# Approximate values from a learned model for real and hypothetical materials (not calculations)

ML-r2SCAN run on ordered Ba1.5Ca1.5Ga3Au2 [P-3] finished: lowest plasmon = 11 eV
ML-r2SCAN+rVV10 run on ordered GaAs0.8P0.2 [P21], (201) surface plane finished: estimated gap at face = 1.1 eV